These calculated values have been blurred a little, so none is exact

| Crystal | System | Method | Result |
|---|---|---|---|
| α-quartz SiO2 | nearest-neighbor pair of germanium replacing a silicon atom and an As_Si substitution | approximate HSE06 | CBM-referenced depth of ε(+1/-1) 3.53 eV |
| wurtzite AlN | single S atom replacing N paired with the S_N substitutional defect at nearest-neighbour distance | approximate HSE06 | charge transition level (+2/+1) below the conduction band minimum 1.15 eV |
| monoclinic HfO2 | S on O's site next to Ti on Hf's site | approximate HSE06 | charge transition level (0/-1) below the conduction band minimum 2.08 eV |
| alpha-Al2O3 | O vacancy | approximate HSE06 | transition level below conduction band (+1/0) 3.84 eV |